hexagonal B4NiZr (P6/mmm) by ML-r2SCAN (remark: probably metallic, and in good metals electrons carry most of the heat) -> lower limit of lattice thermal conductivity 2.49 W/m·K
triclinic AlGaMgOSe3 (P1) by ML-r2SCAN+rVV10 shifted to the HSE06 gap -> predicted optical absorption onset relative to Eg 0.128 eV
monoclinic Br2CN2Se2 (P21/m) by ML-HSE06 -> predicted lowest direct bandgap 2.46 eV
FrCsHo2Ag2Te5 (P1), at 300 K by ML-r2SCAN+rVV10 -> off-diagonal contribution to lattice thermal conductivity in percent 17.9